Surrogate-model predictions

At the ML-r2SCAN+rVV10 level, Fm-3m YH2(111) on P4/mmm PdHg(111) shows a separation work of 2.04 J/m2.

According to ML-r2SCAN+rVV10, Fm-3m ThO2(110) on F-43m NbRuSb(110) has a separation work of 1.38 J/m2.

According to ML-r2SCAN+rVV10, In(101) on top of Si-terminated Mo3Si(110) (A15 type) (remark: this method has passed no lab check, and failed one on pairs that react) has an ideal work of separation (W_sep) of 1.52 J/m2.

At the ML-r2SCAN+rVV10 level, Al(111) [Fm-3m] on top of ZrTe(10-10) [P-6m2] shows a separation work of 0.58 J/m2.